Estimated by a model fitted to DFT

At the estimated r²SCAN+rVV10 level, I4$_1$/amd TiO$_2$ (112) covered by I4/mmm NbGa$_3$ (001) (remark: this method failed a lab check: work of separation) shows a work of separation of 1.43 J/m2.
At the estimated r²SCAN+rVV10 level, I4/m Nb$_5$Se$_4$ (110) covered by P6$_3$/mmc C (0001) shows a work of separation of 0.34 J/m2.